1. Ca2La4Cu5 in Immm, No. 71: ML-r2SCAN universal anisotropy index A^U 0.66